Estimates from a network trained on simulations for possibly hypothetical materials (not first-principles results)

Task: estimate the ML-r2SCAN+rVV10 result for Be2I3Br in Pmm2.
Answer: effective mass of a hole (m*h) 1.02 m0